Machine-learning estimates, not calculations

surrogate DFT-HSE06 run on α-Al2O3 [R-3c], F on O's site next to interstitial Li (remark: shallow levels aren't counted) finished: (0/2+) CTL below the CBM = 1.51 eV
surrogate DFT-HSE06 run on ordered Hf0.5Zr0.5O2 [No. 7], W_Hf-Re_Hf complex, ordered alloy (remark: shallow levels aren't counted) finished: (6-/5-) CTL below the CBM = 0.02 eV